Estimated by a model fitted to DFT

{"formula": "Cu6Sn5(001)/cadmium telluride (110) junction", "xc": "surrogate r2SCAN+rVV10", "remark": "this method failed a lab check: work of separation", "work of separation [J/m²]": 0.75}
{"formula": "Ru2Si(010)/nickel diantimonide (010) junction", "xc": "surrogate r2SCAN+rVV10", "work of separation [J/m²]": 2.25}
{"formula": "V3Ge(100)/CZTS(001) junction", "xc": "surrogate r2SCAN+rVV10", "remark": "this method failed a lab check: work of separation", "work of separation [J/m²]": 3.02}
{"formula": "LaGa2(10-11)/PdCoO2(01-12) junction", "xc": "surrogate r2SCAN+rVV10", "work of separation [J/m²]": 2.13}
{"formula": "cerium(111) bonded to aluminum nitride (11−20)", "xc": "surrogate r2SCAN+rVV10", "remark": "this method failed its lab check", "work of separation [J/m²]": 2.28}
{"formula": "tetragonal yttrium disilicide (001)/technetium(0001) junction", "xc": "surrogate r2SCAN+rVV10", "work of separation [J/m²]": 3.97}
{"formula": "hafnium ditelluride (0001)/Ta2Ni(211) junction", "xc": "surrogate r2SCAN+rVV10", "work of separation [J/m²]": 1.58}
{"formula": "V2B3(010)/Nb3Au(111) junction", "xc": "surrogate r2SCAN+rVV10", "work of separation [J/m²]": 4.81}
{"formula": "Ccce AuSn4(010) on Pbam Ca2SnO4(101)", "xc": "surrogate r2SCAN+rVV10", "remark": "this method failed a lab check: work of separation", "work of separation [J/m²]": 0.81}
{"formula": "R-3m PdCoO2(01-15) on P3221 SiO2(01-11)", "xc": "surrogate r2SCAN+rVV10", "remark": "this method failed a lab check: work of separation", "work of separation [J/m²]": 1.42}
{"formula": "Nb3Se4(11-20)/iridium oxide (101) junction", "xc": "surrogate r2SCAN+rVV10", "work of separation [J/m²]": 1.73}
{"formula": "P-6m2 WN(10-10) on Pbam Ru5Si3(010)", "xc": "surrogate r2SCAN+rVV10", "work of separation [J/m²]": 1.92}
{"formula": "PtSn(10-10)/copper gallium diselenide (110) junction", "xc": "surrogate r2SCAN+rVV10", "remark": "this method failed a lab check: work of separation", "work of separation [J/m²]": 1.18}
{"formula": "Cr(110) on Mo2N(101) (anti-anatase structure)", "xc": "surrogate r2SCAN+rVV10", "remark": "this method has passed no lab check, and failed one on pairs that react", "work of separation [J/m²]": 4.6}
{"formula": "strontium stannate (001)/orthorhombic perovskite barium titanate (010) junction", "xc": "surrogate r2SCAN+rVV10", "work of separation [J/m²]": 2.89}
{"formula": "Fd-3m YRh2(111) on P42/mnm CoGa3(111)", "xc": "surrogate r2SCAN+rVV10", "work of separation [J/m²]": 3.56}
{"formula": "cobalt distannide (101)/molybdenum disilicide (001) junction", "xc": "surrogate r2SCAN+rVV10", "work of separation [J/m²]": 2.01}
{"formula": "VIr3(100)/Sb2AsS2(20-1) junction", "xc": "surrogate r2SCAN+rVV10", "remark": "this method failed a lab check: work of separation", "work of separation [J/m²]": 2.86}
{"formula": "aluminum(001) bonded to nickel monosilicide (111)", "xc": "surrogate r2SCAN+rVV10", "remark": "this method has passed no lab check, and failed one on pairs that react", "work of separation [J/m²]": 2.73}
{"formula": "lutetium(0001)/Y3Ge4(001) junction", "xc": "surrogate r2SCAN+rVV10", "work of separation [J/m²]": 2.39}
{"formula": "trivanadium silicide (110)/TiIr3(110) junction", "xc": "surrogate r2SCAN+rVV10", "work of separation [J/m²]": 7.08}
{"formula": "Cmcm Nb2B3(010) on Pm-3m LaMg(110)", "xc": "surrogate r2SCAN+rVV10", "work of separation [J/m²]": 3.09}
{"formula": "rhenium(0001) bonded to B-terminated magnesium diboride (0001)", "xc": "surrogate r2SCAN+rVV10", "remark": "this method has passed no lab check, and failed one on pairs that react", "work of separation [J/m²]": 6.03}
{"formula": "niobium carbide (100)/Ni2In3(0001) junction", "xc": "surrogate r2SCAN+rVV10", "work of separation [J/m²]": 1.31}